Learned estimates of DFT results (not simulated directly):

Formula	Space group	Functional	Remark	Result
orthorhombic NaMn2VF8	No. 65	ML-r2SCAN+U	-	effective mass of a hole (m*h) 14 m_e
Fm-3m KF(100) on top of Cmc21 Ba3Hf2O7(110), lattice match 2	-	ML-r2SCAN+rVV10	this method failed a lab check	work of separation 0.6 J/m^2